crystal & symmetry & system & functional & remark & result \\
\hline
orthorhombic AgHg2BS4 & Pmn21, orthorhombic & T/K = 300 & ML-DFT-r2SCAN & - & κL (isotopically pure) 0.47 W m-1 K-1 \\
CaSiO3 & P21/c & - & ML-DFT-r2SCAN & without LO-TO splitting & highest Γ-point phonon frequency 1082 cm^-1 \\
triclinic Bi3TaO7 (001) & P-1, triclinic & - & ML-r2SCAN+rVV10 & - & E_vac − E_VBM 5.66 eV \\
a-S87Ge13 & - & - & an ML model of a learned potential & - & specific mass 2.15 g/cm^3 \\
a-HfO2-TiO2 (25 mol% TiO2, balance HfO2) & - & - & ML-r2SCAN with HSE06's shift & a learned potential made the glass; this method failed a lab check & estimated optical gap E_opt from Tauc extrapolation 4.30 eV \\
CrSiF6·4H2O & P21/c & (101) surface & ML-r2SCAN+U & - & E_vac − E_VBM 4.44 eV \\
monoclinic Ba4Zn(CN2)4F2 & P21/c, monoclinic & T/K = 300 & ML-DFT-r2SCAN & - & κL (isotopically pure) 1.12 W m-1 K-1 \\
Y3InO6 & R-3 & interstitial H & an ML model of the study of a defect (r2SCAN, against HSE06's band edges) & further charges may be stable & defect formation enthalpy at mid-gap EF under the growth conditions most favourable to the defect 0.90 eV \\
orthorhombic Li2SnTe2 & Fdd2, orthorhombic & - & ML-r2SCAN+rVV10 & - & bulk modulus B 22.8 GPa \\
monoclinic Pr5As2O10Br (001) & C2/m, monoclinic & - & ML-r2SCAN+rVV10 & - & E_surf 0.67 J/m^2 \\
Ta(110) on rhombohedral LaAlO3(11-20) & - & - & ML-r2SCAN+rVV10 & this method failed a lab check & work of separation W_sep 2.13 J/m^2 \\
C7H4N4S & P21/c & interstitial N & ML-DD-RSH-CAM & further charges may be stable & (-/0) defect level above the top of the valence band 3.01 eV \\
MgSe1−xTex (x = 0.125)/AlxGa1−xAs (x = 0.25) heterojunction grown on Ge(110) & - & - & ML-HSE06 + SOC & this method failed a lab check & band offset VBM(MgSe0.875Te0.125) − VBM(Al0.25Ga0.75As) -1.19 eV \\
AlP1−xSbx (x = 0.25)/In0.5Ga0.5As0.875Sb0.125 heterojunction grown on In0.277Al0.723As(110) & - & - & ML-HSE06 + SOC & this method failed a lab check & band offset VBM(AlP0.75Sb0.25) − VBM(In0.5Ga0.5As0.875Sb0.125) -0.58 eV \\
HfRh3 on diamond(111) & - & - & ML-r2SCAN with HSE06 band edges & this method failed a lab check & Schottky barrier Φn 4.22 eV \\
triclinic K4BeAs14 & P1, triclinic & - & ML-LAK & - & heat of formation -0.31 eV per atom \\
a-Si0.83Ti0.17O1.41N0.4 & - & - & an ML model of a learned potential & - & specific mass 2.59 g/cm^3 \\
ZnNiW5 & P-1 & - & ML-DFT-r2SCAN & - & intrinsic resistivity at 300 K 27.9 μΩ cm \\
BaCa2Si3O9 & P-1 & Er on Ba's site, in the growth that favours it most & ML-r2SCAN with HSE06 band edges & further charges may be stable & E_form (EF at midgap) 0.49 eV \\
tetragonal Sr14HgCrO16 & P4/mmm, tetragonal & - & an ML model of an optimally tuned hybrid with spin-orbit coupling & - & estimated Eg 2.19 eV \\
tetragonal Ba3Ho3Sn2Pd2Pt4 & P-4m2, tetragonal & - & ML-DFT-r2SCAN & - & bare plasma frequency ωpl 2.76 eV \\
C10H10BiBr5N2 & P-1 & - & ML-r2SCAN+rVV10 & - & electron effective mass m* 4.3 m_e \\
FeScBr6 & Fm-3m & - & ML-r2SCAN+U & - & electron effective mass m* 7.3 m_e \\
Heusler Rh2HfAl & - & - & ML-DFT-r2SCAN & - & estimated Eg 0.00 eV \\